These calculated values have been blurred a little, so none is exact.

If approximate r²SCAN is used for vacancy-mediated vanadium diffusion on the Mo sublattice in bcc molybdenum, the resulting E_form(vacancy) is about 3.1 eV.
Note that the approximate r²SCAN W_sep (unrelaxed) for a crystalline NbRe gate on amorphous ZrO2 (remark: a learned potential made the glass) is about 3.37 J/m².
Within approximate r²SCAN+rVV10 with HSE06 band edges, the Ec(Ca3GeO) - Ec(Ca3PN) for Ca3PN (110) covered by Ca3GeO (001) comes to -0.50 eV.
Approximate r²SCAN+rVV10 with HSE06 band edges puts the n-type barrier height for the Pd (111)/scheelite-type CaMoO4 (112) interface at 1.3 eV.
[approximate r²SCAN with HSE06 band edges] The n-type barrier height for the interface between Ti5Sn3 and AlGaSb2 (110) (remark: this method failed its lab check) is 0.1 eV.
Evaluating the (3-/4-) transition level above the valence band for Mg on Ga's site next to a vacancy of Ga in zinc-blende GaP (F-43m) (remark: Mg_Ga–v_Ga can rearrange into a lower defect) with approximate r²SCAN gives about 1.62 eV.
For the dopant energy at the interface relative to that in bulk InP for substitutional Sb on the As or P site at the In0.5Al0.5As/InP(001) heterointerface (0.72×10¹⁴ atoms/cm²), the approximate r²SCAN value is -0.1 eV.
Entry for Pd migration by the vacancy mechanism in Ni (Fm-3m, fcc, on Ni's site, paired with a vacancy of Ni): approximate r²SCAN activation energy of the diffusion coefficient = 2.39 eV.
The predicted (0/-) acceptor level below the conduction band for the S_C–V_Si pair in 4H-silicon carbide (remark: S_C–v_Si can rearrange into a lower defect), using approximate HSE06, is 1.0 eV.
Checked the approximate HSE06+SOC Ev(MgS0.4375Te0.5625) - Ev(AlSb) for MgS0.4375Te0.5625/AlSb on AlSb(110) and got -1.29 eV.
Approximate r²SCAN (VASP, unrelaxed) electron injection barrier shift for As for Ge in the film (site 3, with 1 Ti and 3 Si as neighbours) at a contact of amorphous Ti0.50(Si,Ge)0.50 on Si0.5Ge0.5, sample 7: -0.33 eV.
With approximate HSE06, the Eb ((C_O–Mg_Hf)^{4-} formed from C_O^{2-} + Mg_Hf^{2-}, positive if bound) for C on O's site next to Mg on Hf's site in HfO2 (Pca21) is about -1.08 eV.
The predicted migration barrier in all three dimensions for Pt hopping between interstitial positions in rhombohedral lanthanum aluminate (charge state +2), using approximate HSE06, is 4.17 eV.
Result for the In0.5Al0.5As/In0.5Ga0.5As(001) heterostructure with an interfacial As atom replaced by Bi (1.44×10¹⁴ atoms/cm²), approximate r²SCAN level, band offset shift (In0.5Al0.5As − In0.5Ga0.5As): 0.0 eV.
According to approximate r²SCAN, the (-/2-) double acceptor level above the valence band for the Si_In–V_In pair in zinc-blende indium phosphide (remark: Si_In–v_In can rearrange into a lower defect) equals about 0.83 eV.
Approximate HSE06 migration barrier in all three dimensions for Ta hopping between interstitial positions in ordered zinc-blende SiGe (charge state +1, unpaired electrons: 2): 1.93 eV.
Evaluating the E_rel (In site, In0.5Al0.5As interior, main interface site = 0) for an interfacial Mn impurity occupying the Al, Ga or In site in the In0.5Al0.5As-on-In0.5Ga0.5As(001) heterostructure (1.44×10¹⁴ atoms/cm²) with approximate r²SCAN gives 0.24 eV.
